chalcopyrite-type CuN2P, temperature: 300
functional: ML-r²SCAN
mean lattice thermal conductivity with one isotope of each element at 300 K by the Boltzmann equation in r2SCAN: 15.2 W/(m K)